Properties predicted by machine learning for possibly hypothetical materials (not first-principles results):

When N2ZnRh (space group P4/mmm) is calculated with ML-r2SCAN, the bulk modulus is 213 GPa. When H in Pd at 600 K is calculated with ML-r2SCAN, the free energy of segregation to grain boundaries is -0.1 eV. We ran ML-r²SCAN+rVV10 on ordered In0.8Ga0.2P(5 1 0) (space group Cmc21) and found that its surface energy is 0.8 J/m². We ran ML-r²SCAN+rVV10 on C14H10N4 (space group P21/c) and found that its predicted band gap is 2.8 eV. When CsCd3Si2(1 1 0) (space group Pmmn) is calculated with ML-RPBE, the adsorption energy of O by RPBE is -0.7 eV. We ran ML-r²SCAN+rVV10, quasi-harmonic to first order on CsMgInAs2 (space group C2/m) and found that its mean linear thermal expansion at 300 K by r2SCAN is 15 10⁻⁶/K. We ran ML-r²SCAN with HSE06 band edges on Li substituting for Ca in CaMgS2 (space group Pmma) (remark: further charges may be stable) and found that its transition level above valence band (0/-1) is 0.5 eV. We ran ML-r²SCAN+rVV10 on CsGaBr4 (space group P21/c) and found that its electron effective mass is 0.5 electron masses. We ran ML-r2SCAN on Sr4CaPd2 (space group Ima2) and found that its formation energy is -0.4 eV per atom. We ran ML-r2SCAN on Y3ZnRh3Au2 (space group Ima2) and found that its plasma frequency is 3.4 eV. When SnCrO4 (space group P21/c) is calculated with ML-r²SCAN+rVV10, the predicted band gap is 0.1 eV. We ran ML-r2SCAN on UAl2As2(10-14) (space group R-3m) and found that its work function is 3.8 eV. We ran ML-HSE06 on CaAl2Sb2(VO4)6(10-14) (space group R-3) (from the bulk band edges) and found that its ionization energy is 9.3 eV. When the GdCl(OH)2 bilayer is calculated with ML-r²SCAN+rVV10 (remark: this method failed a lab check), the work of separation is 0.72 J/m². When ZnSc2N3 (space group Cm) is calculated with ML-r2SCAN, the static dielectric constant is 25. When KAgO2 (space group Pmmm) is calculated with ML-r2SCAN, the electron effective mass is 0.8 electron masses.